Estimates, from a fitted model

Columns: ML-estimated volume per atom [Å³]; ML-estimated heat of formation [eV per atom]
UCo2Sn 16.17 -0.32
ThSb2Cl10 30.3 -1.46
U2BiO2 20.1 -2.43
Cs2ThIn3Se6 33.2 -1.22
Tm4Th3O12 14.16 -4.07
ThAs6H2O18 13.03 -1.71
U2SV2O10 15.43 -2.76
Na2Sr2USe4O2 23.6 -2.16
RbU2O4F5 17.02 -3.36
Li4UCr3O14 13.45 -2.21
ErPo 30.0 -1.29
NpSi2 18.50 -0.46
trigonal K2UBr6 (P-3m1, no. 164) 35.3 -1.85
ThMg2Ge2 22.1 -0.56
Cs3La3HfU6O26 16.49 -3.36
Li2Th3Ge3 23.3 -0.72
Li2UW2O10 13.71 -2.55
Th0.85La0.15Rh3 17.72 -0.62
VPo 23.7 -0.25
Pu2TeO2 20.4 -2.99
Th2Cu2Ga 21.7 -0.39
YbUAs3 21.7 -1.05
RbUBO5 15.64 -2.93
RbNp2Se6 (Immm) 27.9 -1.33